{"formula": "InNbSi", "sg": "P4/nmm, #129", "xc": "ML-r2SCAN", "phonon-limited resistivity at 300 K [μΩ cm]": 29.8}
{"formula": "Pt5Pd2Si3", "sg": "Cmc21, #36", "xc": "ML-r2SCAN", "shear modulus [GPa]": 51}
{"formula": "(010) ZrAg3F7 surface", "sg": "Cm, #8", "case": "from the bulk band edges", "xc": "ML-r2SCAN", "ionization energy [eV]": 6.65}
{"formula": "Rb5KBi2", "sg": "P-6m2", "case": "Zr on Bi's site", "xc": "ML-HSE06", "remark": "further charges may be stable", "transition level above valence band (+1/0) [eV]": 0.30}